formula & symmetry & system & method & remark & result \\
\hline
MgNiSi2O6 & P21/c & (100) surface, from the bulk band edges & ML-HSE06 & - & VBM depth below vacuum 7.26 eV \\
Ni₆Hg₂Mo₅O₂₆ & P4/mmm, no. 123 & - & ML-r²SCAN+U & - & CBM effective mass 6.9 m0 \\
melt-quenched amorphous (SiO₂)₀.₇₈₂(La₂O₃)₀.₁₄₉(TiO₂)₀.₀₆₉ & - & - & ML-r²SCAN+rVV10 & a learned potential made the glass & formation energy relative to the pure elements -3.21 eV atom⁻¹ \\
K₄Hf₃Te₇(Te₂) & P2₁2₁2₁, no. 19 & - & ML-r²SCAN0 & - & formation energy per atom -1.14 eV atom⁻¹ \\
Ca₁₅Mg₆Sb₄P₂S₁₂ & C2/m, no. 12 & (1 0 2) surface plane & ML-r²SCAN+rVV10 & - & VBM depth below vacuum 3.74 eV \\
Zr₂AlSb₃ & P4̄m2, no. 115 & pair of Al_Zr and Zr_Al antisite defects, charge: 0 & ML-r2SCAN & - & swap energy ΔE_swap for two nearby atoms 2.03 eV \\
LiBaNpF₈ & I4̄, no. 82 & for T = 300 K & ML-r2SCAN & - & isotopically pure lattice thermal conductivity 1.11 W m-1 K-1 \\
Cr₂AlC(0001)/Na₄OI₂(001) stack, fit 2 & - & - & ML-r²SCAN+rVV10 with HSE06 band edges & this method failed a lab check & n-type SBH 0.86 eV \\
crystalline Zr₃MoC₄ in contact with a-Al₂O₃ & - & - & ML-r2SCAN & a learned potential made the glass & work of separation W_sep without relaxation 1.41 J m⁻² \\
PbTiO3/LaAl0.5Sc0.5O3 on SrTiO3(001) & - & - & an ML model of a dielectric-dependent hybrid + spin-orbit coupling & this method failed a lab check & conduction band offset (second layer relative to the first layer) 2.83 eV \\
Ti₂(SO₄)(OH)₆ & C2/c, no. 15 & (1 1 0) surface plane & ML-r2SCAN & - & γ_surf 0.42 J m⁻² \\
CeRhSi & P63/mmc & - & ML-r2SCAN & - & formation energy per atom -0.98 eV atom⁻¹ \\
K₂SiSe₃ & P1̄, no. 2 & V_{Se} & ML-HSE06 & further charges may be stable & E(0/+) - E_VBM 0.98 eV \\
RbAlSiO₄ & Pnma, no. 62 & (1 0 0) surface plane & ML-r2SCAN & - & VBM depth below vacuum 4.98 eV \\
ZrCu5 on 6H-SiC(000-1) & - & - & ML-r²SCAN with HSE06 band edges & this method failed a lab check & n-type SBH 1.49 eV \\
monolayer PdS2 on TaN(100) & - & - & ML-r²SCAN+rVV10 with HSE06 band edges & this method failed a lab check & n-type SBH 0.97 eV \\
TiZn6 & Fm-3m & - & ML-r2SCAN & - & unscreened plasma frequency 3.94 eV \\
crystalline ScWC₂ in contact with a-HfO₂ & - & - & ML-r2SCAN & a learned potential made the glass & work of separation W_sep without relaxation 2.18 J m⁻² \\
YSnSe & P4/nmm, no. 129 & - & ML-rev-vdW-DF2 & - & estimated bandgap energy 0.00 eV \\
BaCrF₄ & I4/mcm, no. 140 & V_{F}×, at the F-rich extreme & ML-r²SCAN+U & - & energy of formation 6.16 eV \\
ScHfMo3C5 & Pmn21 & C and Sc on each other's sites, charge: 0 & ML-r2SCAN & - & swap energy ΔE_swap for two nearby atoms 8.63 eV \\
PuO2(SeO3) & P21/m & - & ML-HSE06 & - & estimated bandgap energy 3.12 eV \\
Pb₂HgO₂Br₂ & C2/m, no. 12 & for T = 300 K & ML-r²SCAN+rVV10 & - & isotopically pure lattice thermal conductivity 1.25 W m-1 K-1 \\
ordered Mg₀.₂Cd₀.₈Te & R3m, no. 160 & Cu_{Mg} & ML-HSE06 & further charges may be stable & E(-/0) - E_VBM 0.40 eV \\